Compound	Space group	Theory	Ideal PCE at 0.5 μm absorber thickness (direct transitions only) [%]
SrZnGe₂O₆	P-1, No. 2	ML-r²SCAN shifted to the HSE06 gap	0.0
Cs₂Sn(AsO₃)₂Cl₂	I4₁/amd, No. 141	ML-r²SCAN shifted to the HSE06 gap	0.0
Ba₂RhSi₂O₇Cl	P4bm, No. 100	ML-r²SCAN+U shifted to the HSE06 gap	0.3
LiScSe₂	P-3m1, No. 164	ML-r²SCAN+rVV10 shifted to the HSE06 gap	2.9